Machine-learning estimates, not calculations

Task: estimate the ML-estimated HSE06 result for substitutional C on the Si sublattice next to an extra, interstitial Mn atom in silicon.
Answer: complex binding energy with E_F at mid-gap 0.07 eV

Task: estimate the ML-estimated HSE06 result for the nearest-neighbour pair of a vacancy on the O sublattice and an interstitial N atom in monoclinic HfO2.
Answer: binding energy, neutral complex from neutral partners 3.41 eV

Task: estimate the ML-predicted HSE06 result for the Na_Si-V_O complex in low quartz (SiO2).
Answer: complex binding energy with E_F at mid-gap 4.34 eV

Task: estimate the ML-predicted HSE06 result for the P_Se-Sr_W pair in 2H-WSe2.
Answer: binding energy (positive if they attract) (P_Se(0) + Sr_W(0) → P_Se–Sr_W(0)) 0.87 eV

Q: What does ML-HSE06 give for a complex of Si substituting for Ca and a Be atom at an interstitial site in fluorite CaF2?
A: The binding energy for all-neutral constituents is 1.99 eV.

Task: estimate the ML-estimated HSE06 result for the Ta_Ga substitutional defect paired with N substituting for P at nearest-neighbour distance in zinc-blende GaP.
Answer: reaction energy gain for N_P(0) + Ta_Ga(-1) → N_P–Ta_Ga(-1) 0.57 eV

Q: What does ML-estimated HSE06 give for the Lu-on-Hf substitution adjacent to Sr occupying one Hf site in HfZrO4 (Pc) (an ordered alloy)?
A: The defect-pair binding energy for Lu_Hf(-1) + Sr_Hf(+2) → Lu_Hf–Sr_Hf(+1) is 0.46 eV.

Q: What does surrogate HSE06 give for Hf on Zn's site next to Zr on Zn's site in InGaZnO4 (P2/m) (an ordered alloy)?
A: The binding energy (positive if they attract) (Hf_Zn(+2) + Zr_Zn(+2) + e⁻ → Hf_Zn–Zr_Zn(+3)) is -0.77 eV.

Q: What does surrogate HSE06 give for the Re_Be substitutional defect and Sr substituting for Be on neighbouring sites in wurtzite BeO (remark: shallow levels aren't counted)?
A: The -2/-3 ionization level above the VBM is 8.8 eV.

Q: What does estimated r2SCAN give for the +2 state of Ba(i) in rutile TiO2?
A: The migration barrier is 1.72 eV.

Q: What does ML-HSE06 give for P on Al's site next to Te on O's site in α-Al2O3 (remark: shallow levels aren't counted)?
A: The transition level for 0/-1 relative to the VBM is 6 eV.

Task: estimate the ML-estimated r2SCAN result for interstitial Be atoms carrying total charge +2 in AlAs (zinc-blende).
Answer: activation energy for migration 0.49 eV

Q: What does estimated HSE06 give for Mo interstitial, q = +4 in In2O3 (Ia-3) (bixbyite)?
A: The long-range migration barrier is 1.5 eV.

Q: What does estimated HSE06 give for a W_Cd substitution paired with the cadmium vacancy in zinc-blende CdTe (remark: shallow levels aren't counted)?
A: The 0/-1 thermodynamic level (from VBM) is 1.16 eV.

Task: estimate the surrogate HSE06 result for a complex of N replacing an As atom and interstitial K in zinc-blende GaAs.
Answer: binding energy (positive if they attract) (Fermi level at mid-gap) -0.03 eV

Q: What does estimated HSE06 give for the Hf_Si-Sn_Si complex in β-Si3N4?
A: The binding energy of the 0 complex is -0.1 eV.

Q: What does ML-estimated HSE06 give for Ag on Zn's site next to Mg on Zn's site in zinc-blende ZnS?
A: The binding energy (positive if they attract) (Fermi level at mid-gap) is 0.06 eV.

Task: estimate the ML-estimated HSE06 result for the F-on-O substitution in the first coordination shell of a single F atom replacing O in tetragonal SrTiO3.
Answer: binding energy (positive if they attract) (Fermi level at the conduction band's bottom) -0.15 eV

Task: estimate the surrogate r2SCAN result for the interstitial Mn atom in the +1 charge state in InP (F-43m) (zinc-blende).
Answer: migration barrier 0.63 eV

Task: estimate the ML-estimated r2SCAN result for migration of interstitial In in ZnO (P63mc) (wurtzite, charge +3).
Answer: migration barrier 1.1 eV

Q: What does ML-HSE06 give for substitutional In on the Zn site as a nearest neighbour of As occupying one Zn site in ZnTe (F-43m) (remark: shallow levels aren't counted)?
A: The (+2/+1) level measured from the valence band maximum is 0.79 eV.

Q: What does estimated HSE06 give for the F_C-P_C pair in diamond (remark: shallow levels aren't counted)?
A: The +3/+2 thermodynamic level (from VBM) is 0.13 eV.

Task: estimate the ML-estimated HSE06 result for N substituting for O and an extra Mn atom between lattice sites on neighbouring sites in cubic Sc2O3.
Answer: binding energy of the neutral pair 2.63 eV

Task: estimate the estimated HSE06 result for substitutional C on the N sublattice next to In replacing an Al atom in wurtzite AlN (P63mc).
Answer: binding energy (attraction positive) for C_N(-1) + In_Al(0) → C_N–In_Al(-1) 0.16 eV